Estimated by a model fitted to DFT

Q: What does ML-predicted r2SCAN+rVV10 give for the hexagonal Pt2B(0001)/orthorhombic SrCaSn(001) interface (remark: this method failed a lab check: work of separation)?
A: The ideal work of separation is 2.5 J m-2.

Task: estimate the ML-predicted r2SCAN+rVV10 result for I4/m Ti5Se4(110) on I-42d CdGeAs2(110) (remark: this method failed a lab check: work of separation).
Answer: ideal work of separation 1 J m-2

Task: estimate the ML-predicted r2SCAN+rVV10 result for P21/m TiS3(001) on I4/mmm Ba2ZnN2(001).
Answer: ideal work of separation 0.8 J m-2

Q: What does ML-predicted r2SCAN+rVV10 give for the cubic Fe(110)/rhombohedral RbLuO2(10-14) interface (remark: this method failed a lab check: work of separation)?
A: The ideal work of separation is 0.8 J m-2.

Task: estimate the ML-predicted r2SCAN+rVV10 result for the cubic NdSe(100)/orthorhombic SrHfO3(010) interface (remark: this method failed a lab check: work of separation).
Answer: ideal work of separation 1.7 J m-2

Task: estimate the ML-predicted r2SCAN+rVV10 result for the hexagonal Ru(10-10)/trigonal MgBe2N2(10-11) interface (remark: this method failed a lab check: work of separation).
Answer: ideal work of separation 2.1 J m-2

Task: estimate the ML-predicted r2SCAN+rVV10 result for the hexagonal Pd2Ge(10-10)/rock-salt ThSe(100) interface.
Answer: ideal work of separation 2.3 J m-2

Q: What does ML-predicted r2SCAN+rVV10 give for the ZrSi2-type HfGe2(010)/orthorhombic Ag2SO4(011) interface (remark: this method failed a lab check: work of separation)?
A: The ideal work of separation is 1.7 J m-2.

Q: What does ML-predicted r2SCAN+rVV10 give for the orthorhombic InOF(011)/cubic CaO(100) interface?
A: The ideal work of separation is 1 J m-2.

Task: estimate the ML-predicted r2SCAN+rVV10 result for the hexagonal PbI2(0001) [4H polytype]/cubic InSb(111)A interface.
Answer: ideal work of separation 0.3 J m-2

Task: estimate the ML-predicted r2SCAN+rVV10 result for the α-MoB(001)/cubic RbCl(100) interface (remark: this method failed a lab check: work of separation).
Answer: ideal work of separation 0.4 J m-2

Task: estimate the ML-predicted r2SCAN+rVV10 result for the CsCl-type NdCd(100)/cubic GaAs(100) interface (remark: this method failed a lab check: work of separation).
Answer: ideal work of separation 3 J m-2

Task: estimate the ML-predicted r2SCAN+rVV10 result for the antiperovskite Sr3BiN(110)/monoclinic As2Se3(010) interface.
Answer: ideal work of separation 0.9 J m-2

Q: What does ML-predicted r2SCAN+rVV10 give for the cubic DyH2(111)/trigonal MgI2(0001) interface (remark: this method failed a lab check: work of separation)?
A: The ideal work of separation is 0.2 J m-2.

Task: estimate the ML-predicted r2SCAN+rVV10 result for the tetragonal Zr3GeO8(101)/rhombohedral BaTiF6(11-20) interface.
Answer: ideal work of separation 1.2 J m-2

Task: estimate the ML-predicted r2SCAN+rVV10 result for the CsCl-type SmRh(100)/tetragonal Ca4As2O(001) interface (remark: this method failed a lab check: work of separation).
Answer: ideal work of separation 1.8 J m-2